Estimated by a model fitted to DFT

crystal, space group, system, method, remark, result
InGaZnO4, P2/m, "cadmium-silver pair (Cd(In)–Ag(In)), atomically ordered alloy", ML-HSE06 hybrid DFT, shallow levels aren't counted, transition level ε(-1/-2) measured from the VBM 1.17 eV
ferroelectric orthorhombic HfO2, -, vacancy-lutetium pair (V(Hf)–Lu(Hf)), ML-predicted HSE06 hybrid DFT, shallow levels aren't counted, transition level ε(-1/-2) measured from the VBM 1.87 eV
α-Al2O3, -, tantalum-silicon pair (Ta(Al)–Si(O)), estimated HSE06 hybrid DFT, shallow levels aren't counted, transition level ε(0/-1) measured down from the CBM 2.06 eV
Mo, Im-3m, "phosphorus–vacancy pair moving on the molybdenum sublattice, bcc", ML-predicted r2SCAN meta-GGA, -, migration barrier 1.44 eV
AlN, P63mc, "Ag migration by the interstitial mechanism, wurtzite, charge +2", ML-r2SCAN meta-GGA, -, migration barrier 1 eV
SiO2, P3_221, "tellurium–vacancy pair moving on the oxygen sublattice, α-quartz, charge state 0", ML-HSE06 hybrid DFT, -, migration barrier 4.66 eV
C, Fd-3m, vacancy of C next to interstitial F, surrogate HSE06 hybrid DFT, -, E_bind for Fermi level at the conduction band minimum (positive means attraction) 2.73 eV
In2O3, Ia-3, "gallium–vacancy pair moving on the indium sublattice, bixbyite, charge state -3", ML-predicted r2SCAN meta-GGA, -, migration barrier 2.12 eV
Ge, Fd-3m, "molybdenum–vacancy pair moving on the germanium sublattice, diamond-cubic, charge state 0", ML-predicted r2SCAN meta-GGA, -, migration barrier 1.62 eV
A-type La2O3, -, tungsten-potassium pair (W(La)–K(La)), ML-estimated HSE06 hybrid DFT, -, E_bind for K(La) (q = -2) + W(La) (q = +2) → (K(La)-W(La)) (q = 0) (positive means attraction) 0.85 eV
CaF2, Fm-3m, As on Ca's site next to a vacancy of F, ML-HSE06 hybrid DFT, shallow levels aren't counted, transition level ε(+2/0) measured down from the CBM 4.46 eV
cubic Y2O3, -, titanium-fluorine pair (Ti(Y)–F(O)), ML-predicted HSE06 hybrid DFT, -, E_bind for neutral pair from neutral constituents (positive means attraction) 0.79 eV
h-BN, P63/mmc, Na on B's site next to Na on B's site, surrogate HSE06 hybrid DFT, -, E_bind for Fermi level at the valence band maximum (positive means attraction) 3.35 eV
HfSiO4, I41/amd, Mn on Si's site next to P on O's site, surrogate HSE06 hybrid DFT, shallow levels aren't counted, transition level ε(-3/-4) measured from the VBM 6.93 eV
ZrSiO4, I4_1/amd, "arsenic interstitial migration, zircon-type, charge state +5", ML-predicted HSE06 hybrid DFT, -, migration barrier 1.4 eV
TiO2, I41/amd, "Fe migration by the vacancy mechanism, anatase, on Ti's site, paired with a vacancy of Ti, charge 0", estimated r2SCAN meta-GGA, -, migration barrier 2.56 eV
cubic InP, F-43m, zinc-arsenic pair (Zn(In)–As(In)), estimated HSE06 hybrid DFT, shallow levels aren't counted, transition level ε(0/-1) measured from the VBM 1.18 eV
3C-SiC, F-43m, potassium-boron pair (K(i)–B(Si)), surrogate HSE06 hybrid DFT, -, E_bind for Fermi level in the middle of the gap (positive means attraction) 0.99 eV
wurtzite GaN, P6_3mc, hafnium-arsenic pair (Hf(Ga)–As(N)), ML-estimated HSE06 hybrid DFT, -, E_bind for neutral pair from neutral constituents (positive means attraction) -0.17 eV
Ga2O3, C2/m, "Pd migration by the interstitial mechanism, β-phase, charge 0", surrogate r2SCAN meta-GGA, -, migration barrier 0.31 eV
BAs, F-43m, "calcium–vacancy pair moving on the boron sublattice, zinc-blende, charge state +2", surrogate r2SCAN meta-GGA, -, migration barrier 3.6 eV
Si2N2O, Cmc2_1, potassium-antimony pair (K(i)–Sb(Si)), estimated HSE06 hybrid DFT, shallow levels aren't counted, transition level ε(+2/0) measured from the VBM 2.94 eV
CuAu-type In0.5Ga0.5As, -, "yttrium-hafnium pair (Y(Ga)–Hf(Ga)), atomically ordered alloy", ML-HSE06 hybrid DFT, -, E_bind for Fermi level in the middle of the gap (positive means attraction) 0.02 eV
CdTe, F-43m, "oxygen–vacancy pair moving on the tellurium sublattice, zinc-blende, charge state -2", ML-predicted r2SCAN meta-GGA, -, migration barrier 1.76 eV
beta-Si3N4, P6_3/m, phosphorus-oxygen pair (P(N)–O(N)), ML-HSE06 hybrid DFT, shallow levels aren't counted, transition level ε(+2/+1) measured down from the CBM 5.53 eV
zincblende GaP, F-43m, sulfur-lithium pair (S(P)–Li(Ga)), ML-estimated HSE06 hybrid DFT, -, E_bind for neutral pair from neutral constituents (positive means attraction) 3.11 eV
zincblende GaAs, -, vacancy-zirconium pair (V(As)–Zr(Ga)), ML-HSE06 hybrid DFT, -, E_bind for neutral pair from neutral constituents (positive means attraction) 1.63 eV
c-Si, -, chromium-arsenic pair (Cr(i)–As(Si)), surrogate HSE06 hybrid DFT, -, E_bind for As(Si) (q = +1) + Cr(i) (q = 0) + e⁻ → (As(Si)-Cr(i)) (q = 0) (positive means attraction) 0.16 eV
m-ZrO2, -, indium-chlorine pair (In(Zr)–Cl(O)), ML-estimated HSE06 hybrid DFT, shallow levels aren't counted, transition level ε(+2/0) measured down from the CBM 4.46 eV
zincblende Si0.5Ge0.5, -, "gallium-aluminum pair (Ga(Ge)–Al(Si)), atomically ordered alloy", ML-predicted HSE06 hybrid DFT, shallow levels aren't counted, transition level ε(0/-1) measured from the VBM 0.14 eV
rutile SnO2, P4_2/mnm, indium-cadmium pair (In(Sn)–Cd(Sn)), surrogate HSE06 hybrid DFT, -, E_bind for Cd(Sn) (q = -2) + In(Sn) (q = -1) → (Cd(Sn)-In(Sn)) (q = -3) (positive means attraction) -0.8 eV
ordered Hf0.5Zr0.5O2, Pc, "lanthanum-copper pair (La(Hf)–Cu(Hf)), atomically ordered alloy", ML-predicted HSE06 hybrid DFT, -, E_bind for Cu(Hf) (q = -2) + La(Hf) (q = -1) → (Cu(Hf)-La(Hf)) (q = -3) (positive means attraction) 0.1 eV